Approximate values: calculated results with some random noise added.

What does approximate HSE06 give for the three-dimensional migration energy of Be hopping between interstitial positions in Si (Fd-3m, No. 227, diamond-cubic, q=+2) (remark: The lowest form's or the saddle's largest moves, in the smaller cell and then in HSE06, add up to over 0.8 Å, so HSE06's value is less sure)? 0.2 eV.
The approximate HSE06 data give the metastable (−2/−3) triple acceptor level below the conduction band for Sr on Hf's site next to a vacancy of O in HfZrO4 (Pc, an ordered alloy) as -0.39 eV.
The approximate HSE06 data give the metastable (+1/0) donor level above the valence band for a substitutional La impurity at the Zr site complexed with a substitutional C impurity at the O site in monoclinic ZrO$_2$ (P2$_1$/c, No. 14) as about 2.74 eV.
[approximate r2SCAN+rVV10 with HSE06 band edges] The electron barrier from the bottom layer into the top layer for a bilayer with In2Se3-tet on top of ZnPS$_3$ is -0.5 eV.
The predicted segregation energy per defect for the (10-11) ruthenium grain boundary containing an interstitial oxygen impurity in cavity 2, using approximate r2SCAN (Ansatz, on a learned potential's structure, cutoff ev: 700, mesh ang: 32), is about -1.4 eV.
Approximate r2SCAN+rVV10 with HSE06 band edges predicts the electron barrier from the substrate into the film for YOF(0001) covered by SrTe(100) to be about -1.16 eV.
This section concerns Fe migration by the interstitial mechanism in SiO2 (P3221, α-quartz, charge +2, unpaired electrons: 4), whose three-dimensional diffusion barrier (upper limit) in approximate r2SCAN is 1.15 eV.
In approximate HSE06+SOC, the electron barrier from the first layer into the second layer associated with the interface of GaP$_{0.5625}$As$_{0.4375}$ with Al$_{0.625}$In$_{0.375}$P (substrate: GaP(001)) is about -0.47 eV.
For reference, the approximate HSE06+SOC hole barrier from the first layer into the second layer for the interface of Ga$_{0.5625}$In$_{0.4375}$Sb with InSb$_{0.3125}$As$_{0.6875}$ (substrate: InAs$_{0.625}$Sb$_{0.375}$(001)) (remark: a layer has next to no gap) is about 0.3 eV.
Within approximate PBE0, the (+3/+1) transition level above the valence band for a substitutional N impurity at the O site complexed with a substitutional Ga impurity at the Al site in theta-Al$_2$O$_3$ comes to -0.1 eV.
What does approximate r2SCAN+rVV10 with HSE06 band edges give for the hole barrier from the bottom layer into the top layer of a bilayer with PtSSe on top of WTeS (remark: this method failed a lab check: barrier for holes)? -0.48 eV.
For the metastable (+1/0) donor level above the valence band for N on O's site in cubic Y2O3 (Ia-3), the approximate PBE0 value is about 1.85 eV.
Note that the approximate r2SCAN+rVV10 work per unit area to separate the interface into two free surfaces for SnO(001) on Y$_3$TaO$_7$(010) is about 0.24 J/m^2.
Evaluating the pairing energy (energy cost of separating the pair) for C$_\text{O}^{+4}$ + F$_\text{O}^{+1}$ -> (C$_\text{O}$-F$_\text{O}$)$^{+5}$ for a substitutional F impurity at the O site complexed with a substitutional C impurity at the O site in bixbyite In$_2$O$_3$ (Ia-3, No. 206) (remark: the host may rearrange around C_O–F_O(+5); C_O–F_O(+5) may not be converged; the host may rearrange around C_O(+4)) with approximate r2SCAN gives about -1.13 eV.
In approximate PBE0, the acceptor ionization energy (0/−1) associated with a substitutional W impurity at the Hf site complexed with a substitutional Sr impurity at the Hf site in baddeleyite-type HfO$_2$ is about 3.63 eV.
Property: segregation energy relative to bulk silicon; system: substitutional Mg on Ge or Si sites at the Si$_{0.5}$Ge$_{0.5}$/Si(001) interface (1.69 x 10^14 cm^-2) (remark: the alloy is an ordered stand-in); approximate HSE06 value: -0.55 eV.
